Q: What does ML-r2SCAN give for Al2GaSb3 in P-1?
A: The vibrational Helmholtz energy A$_{vib}$ at 298 K is -25 meV atom⁻¹.

Task: estimate the ML-r2SCAN+U result for Mg$_{2}$AlWO$_{6}$ in P1, no. 1.
Answer: vibrational Helmholtz energy A$_{vib}$ at 298 K 58 meV atom⁻¹

Task: estimate the ML-r2SCAN result for VAl in C2/m, no. 12.
Answer: vibrational Helmholtz energy A$_{vib}$ at 298 K 18 meV atom⁻¹

Task: estimate the ML-r2SCAN result for tin monoselenide in Pa$\bar{3}$, no. 205.
Answer: vibrational Helmholtz energy A$_{vib}$ at 298 K -61 meV atom⁻¹

Task: estimate the ML-r2SCAN result for AgGeSnP$_{3}$ in Cm, no. 8.
Answer: vibrational Helmholtz energy A$_{vib}$ at 298 K -12 meV atom⁻¹

Q: What does ML-r2SCAN+rVV10 give for CuScS$_{2}$ in R3m, no. 160?
A: The vibrational Helmholtz energy A$_{vib}$ at 298 K is -4 meV atom⁻¹.

Task: estimate the ML-r2SCAN+rVV10 result for Rb$_{4}$Ca$_{2}$Sn$_{3}$HgTe$_{7}$Se in P$\bar{1}$, no. 2.
Answer: vibrational Helmholtz energy A$_{vib}$ at 298 K -77 meV atom⁻¹

Q: What does ML-r2SCAN+rVV10 give for BiNiO$_{2}$F in P4mm, no. 99?
A: The vibrational Helmholtz energy A$_{vib}$ at 298 K is 16 meV atom⁻¹.

Q: What does ML-r2SCAN give for Zr$_{3}$Fe$_{2}$Si$_{3}$ in Cmcm, no. 63?
A: The vibrational Helmholtz energy A$_{vib}$ at 298 K is 8 meV atom⁻¹.

Q: What does ML-r2SCAN give for ZnNi$_{2}$ in P6$_{3}$/mmc, no. 194?
A: The vibrational Helmholtz energy A$_{vib}$ at 298 K is -12 meV atom⁻¹.

Q: What does ML-r2SCAN give for TaVGe$_{2}$ in Cmmm, no. 65?
A: The vibrational Helmholtz energy A$_{vib}$ at 298 K is -12 meV atom⁻¹.

Task: estimate the ML-r2SCAN result for Ti2Ni21Zn6 in R3.
Answer: vibrational Helmholtz energy A$_{vib}$ at 298 K -5 meV atom⁻¹

Q: What does ML-r2SCAN+rVV10 give for Zn$_{2}$AlPN$_{4}$ in Pc, no. 7?
A: The vibrational Helmholtz energy A$_{vib}$ at 298 K is 74 meV atom⁻¹.

Q: What does ML-r2SCAN give for Cd3NiS4 in Pmn21?
A: The vibrational Helmholtz energy A$_{vib}$ at 298 K is -24 meV atom⁻¹.

Q: What does ML-r2SCAN give for Y5Al4 in Cmce?
A: The vibrational Helmholtz energy A$_{vib}$ at 298 K is -24 meV atom⁻¹.

Task: estimate the ML-r2SCAN result for Pt$_{4}$Ag$_{2}$Au$_{5}$ in P$\bar{1}$, no. 2.
Answer: vibrational Helmholtz energy A$_{vib}$ at 298 K -57 meV atom⁻¹